Estimates for ideal, clean interfaces

When CuMnAs (001) covered by ThTe (110) is calculated with ML-predicted r²SCAN+rVV10, the separation work is 2.31 J/m^2.
We ran ML-predicted r²SCAN+rVV10 on P42/mnm RuO2(101) on Imm2 Cu2GeTe3(010) and found that its separation work is 0.69 J/m^2.
We ran ML-predicted r²SCAN+rVV10 on F-43m ZnSe(100) on F-43m InP(100) and found that its separation work is 1.97 J/m^2.
When LaPd3 (100) covered by Nb (110) is calculated with ML-predicted r²SCAN+rVV10, the separation work is 4.3 J/m^2.